Approximate values from a learned model (not first-principles results):

ML-r2SCAN and r2SCAN+rVV10 run on orthorhombic Ga4Se7Sn (#31) finished: total (electronic + ionic) dielectric constant = 12.2
ML-DFT-PBEsol run on tetragonal Ba2O6Sr (#139) finished: total (electronic + ionic) dielectric constant = 21.4
ML-DFT-r2SCAN run on tetragonal Be2N4VY (#121) finished: total (electronic + ionic) dielectric constant = 17.9
ML-r2SCAN+U and PBEsol+U run on Li3CoMn2O9 (C2/m) finished: total (electronic + ionic) dielectric constant = 17.8
ML-r2SCAN+rVV10 and PBEsol run on Cs2Gd6N2Te7 (C2/m) finished: total (electronic + ionic) dielectric constant = 16.4
ML-DFT-r2SCAN run on triclinic Bi2InO6Sc (#2) finished: total (electronic + ionic) dielectric constant = 42.9
ML-DFT-r2SCAN run on Pa2O5 (C2/m) finished: total (electronic + ionic) dielectric constant = 28.4
ML-DFT-r2SCAN run on orthorhombic O4Se8Sm7V (#54) finished: total (electronic + ionic) dielectric constant = 19.1
ML-DFT-r2SCAN run on rhombohedral FeIO3 (#160) finished: total (electronic + ionic) dielectric constant = 13.7
ML-r2SCAN and r2SCAN+rVV10 run on rhombohedral Br6Cl3GdSr3 (#148) finished: total (electronic + ionic) dielectric constant = 7.8
ML-r2SCAN+U and PBEsol+U run on tetragonal O6Pt3Zn (#115) finished: total (electronic + ionic) dielectric constant = 17.5
ML-DFT-r2SCAN run on tetragonal MgP4Si2Zn (#82) finished: total (electronic + ionic) dielectric constant = 10.7